Estimated by a model fitted to DFT

InGaZnO4 in P2/m, Fe_Ga-Mg_Zn complex, an ordered alloy / ML-predicted HSE06 / binding energy of the complex formed via Fe_Ga(0) + Mg_Zn(0) → Fe_Ga–Mg_Zn(0) 0.01 eV
HfO2 in Pca21, B on Hf's site next to La on Hf's site / ML-HSE06 / neutral complex dissociation energy 1.65 eV
diamond cubic Si in Fd-3m, Ag_Si-Bi_Si complex / ML-predicted HSE06 / energy released by the reaction Ag_Si(-1) + Bi_Si(0) → Ag_Si–Bi_Si(-1) 1.21 eV
alpha-GaN, single Mn interstitial adjacent to a single Cr interstitial / ML-HSE06 / binding energy of the pair in charge state +2 0.49 eV
wurtzite AlN, Li_Al substitution next to interstitial manganese / estimated HSE06 / energy lowering upon pairing, Li_Al(-2) + Mn_i(0) → Li_Al–Mn_i(-2) 0.7 eV
beta-Ga2O3 in C2/m, nearest-neighbor pair of Zn replacing a Ga atom and Ta in place of one Ga atom / ML-estimated HSE06 / fixed-charge binding energy for Ta_Ga(+2) + Zn_Ga(-1) → Ta_Ga–Zn_Ga(+1) 1.03 eV
bulk 2H-MoS2, complex of Mg in place of one Mo atom and an extra, interstitial F atom / estimated HSE06 / binding energy for all-neutral constituents 1.04 eV
monoclinic ZrO2, complex of Ba on the Zr sublattice and an extra Fe atom between lattice sites at nearest-neighbour separation / ML-HSE06 / energy gain upon Ba_Zr(0) + Fe_i(+3) → Ba_Zr–Fe_i(+3) 0.35 eV
fluorite CaF2, Te in place of one F atom beside a C atom occupying a F site / ML-estimated HSE06 / binding energy of the neutral pair 4 eV
zinc-blende InP in F-43m, Li on In's site next to interstitial Fe / ML-predicted HSE06 / binding energy for E_F pinned at mid-gap 1.44 eV
h-BN in P63/mmc, nearest-neighbour configuration of a single Ca atom replacing B and one H atom in an interstitial position / ML-HSE06 / energy lowering upon pairing, Ca_B(0) + H_i(+1) → Ca_B–H_i(+1) 2.46 eV
periclase (MgO), calcium atom occupying a magnesium site next to an extra, interstitial nickel atom / ML-estimated HSE06 / complex binding energy for total charge 0 0.17 eV
4H-SiC, Ti on Si's site next to Ti on Si's site / ML-predicted HSE06 / binding energy (positive if they attract) (Ti_Si(0) + Ti_Si(0) → Ti_Si–Ti_Si(0)) 0.11 eV
alpha-Al2O3 in R-3c, first-neighbour pair formed by the O monovacancy and one Cu atom in an interstitial position / ML-predicted HSE06 / Fermi-level-dependent binding energy at mid-gap 1.93 eV
HfZrO4 in Pc, Li_Zr-Si_Hf pair, an ordered alloy / ML-HSE06 / binding energy (positive if they attract) (Li_Zr(-1) + Si_Hf(0) → Li_Zr–Si_Hf(-1)) 1.1 eV
α-SnO in P4/nmm, lithium at a tin site next to lithium substituting for tin / surrogate HSE06 / association energy for Li_Sn(-1) + Li_Sn(-1) + h⁺ → Li_Sn–Li_Sn(-1) 0.11 eV
rutile SnO2 in P42/mnm, Cd at a site normally held by Sn adjacent to Cu on the Sn sublattice / ML-HSE06 / binding energy (Fermi level at mid-gap) 0.43 eV
germanium, nearest-neighbour configuration of Bi occupying one Ge site and the V_Ge defect / surrogate HSE06 / binding energy, neutral complex from neutral partners 1.91 eV
c-In2O3, oxygen atom at an interstitial site beside selenium replacing an oxygen atom / surrogate HSE06 / complex binding energy, Se_O(+4) + O_i(+1) → Se_O–O_i(+5) 1.39 eV
zinc-blende Si0.5Ge0.5, vanadium interstitial neighboring a Sn-on-Ge substitution, an ordered alloy / ML-predicted HSE06 hybrid DFT / binding energy (positive if they attract) (Fermi level at mid-gap) 0.2 eV
zinc-blende GaSb in F-43m, F substituting for Sb next to a single C atom replacing Sb / ML-estimated HSE06 / binding energy (positive if they attract) (C_Sb(-1) + F_Sb(+2) → C_Sb–F_Sb(+1)) 0.45 eV
diamond, interstitial H atom adjacent to the Mn_i defect / estimated HSE06 / binding energy at E_F = mid-gap 2.88 eV
In0.5Ga0.5As, with In and Ga in alternate (001) planes (the real alloy is mostly random), one W atom in place of a host Ga atom with one Co atom in an interstitial position as its nearest neighbour / surrogate HSE06 / Fermi-level-dependent binding energy at the valence band's top -0.51 eV
sinoite (Si2N2O), nearest-neighbour pair of one La atom in place of a host Si atom and P occupying one Si site / ML-estimated HSE06 / binding energy (attraction positive) for La_Si(-1) + P_Si(-3) → La_Si–P_Si(-4) -0.9 eV
beta-Si3N4 in P63/m, S_N substitutional defect and an extra C atom between lattice sites side by side / surrogate HSE06 / charge-neutral pair binding energy 2.64 eV
cubic ZnS, nearest-neighbour configuration of one Mn atom in an interstitial position and Cl at an interstitial site / surrogate HSE06 / fixed-charge binding energy (q = -1) 0.44 eV